Surrogate-model predictions

Within ML-predicted HSE06, C at a Si site next to an extra, interstitial Co atom in 4H-SiC (P63mc) is found to have a binding energy of the neutral pair of 1.37 eV.
P on Si's site next to interstitial Li in α-quartz SiO2 (P3221) was studied in ML-estimated HSE06, where its reaction energy gain for P_Si(-1) + Li_i(-1) → P_Si–Li_i(-2) equals 0.44 eV.
Within ML-predicted HSE06, the Sr_In-Ni_i complex in c-In2O3 is found to have a complex binding energy for total charge +2 of 0.52 eV.
Within ML-predicted HSE06, the Hf vacancy paired with substitutional Fe on the Hf site at nearest-neighbour distance in polar orthorhombic HfO2 (Pca21) is found to have a reaction energy gain for Fe_Hf(-2) + v_Hf(-4) → Fe_Hf–v_Hf(-6) of -1.04 eV.